1. iron(110)–beryllium aluminate (100) (olivine structure) interface: ML-r2SCAN+rVV10 with HSE06 band edges n-type Schottky barrier height 4.70 eV
2. amorphous Ga65Sc35 oxide: ML-r²SCAN (remark: a learned potential made the glass) estimated electronic band gap taking tail states into account 3.52 eV
3. NZP-type rubidium zirconium phosphate: ML-r²SCAN (remark: without LO-TO splitting) highest optical phonon frequency at Γ 1216 cm-1
4. amorphous Si92C8 at 2.324 g/cm³: ML-r2SCAN+rVV10 (remark: a learned potential made the glass) formation energy per atom 0.29 eV per atom